Just to confirm, the room-temperature ML-estimated longitudinal velocity of K$_{0.95}$Rb$_{0.05}$AsO$_{3}$ is 4.4 km·s⁻¹.